README: all listed values are machine-learned estimates of what the stated method would give and should not be cited as calculations or measurements. Some random noise has been added.

The binding energy (drop in energy from two distant neutral defects to one neutral pair) obtained with surrogate HSE06 for Fe on a host lattice site and Li occupying one Ge site in adjacent positions in the Ge (Fd-3m) lattice is about 1.3 eV.
For an interstitial Pt atom at the Si(001) face beneath a layer of amorphous Sc0.9Hf0.1O1.55 (remark: an idealized interface; a learned potential made the glass), the best-site segregation energy (interface minus semiconductor interior) expected from surrogate r2SCAN is -0.03 eV.
The pair stabilization energy (energy saved by combining two neutral defects into a neutral complex) that surrogate HSE06 assigns to the first-neighbour pair formed by one Nb atom in an interstitial position and the Re_C substitutional defect in diamond is about 4.87 eV.
The solute segregation energy (energy with the dopant at its preferred interface site less that with it in the semiconductor) obtained with surrogate r2SCAN for a single Pt interstitial at the interface of Nb on Ge(001) (remark: an idealized interface) is -2.12 eV.
The surrogate HSE06 value of the neutral-pair binding energy (positive when the pair is more stable than its separate neutral parts) for one P atom in place of a host O atom and the Sc interstitial in adjacent positions in the hexagonal La2O3 lattice is about 4.2 eV.
Question: For a complex of the Br-on-O substitution and a single La atom replacing Zn at nearest-neighbour separation in wurtzite ZnO, what is the pair dissociation energy (energy needed to split the neutral pair into isolated neutral defects) in surrogate HSE06? Answer: -0.04 eV.
Surrogate r2SCAN predicts the interfacial dopant segregation energy for the Sn_Ge substitutional defect at the buried interface of Ni2Ge (Co2Si type)-covered Ge(110) (remark: an idealized interface) to be -0.3 eV.
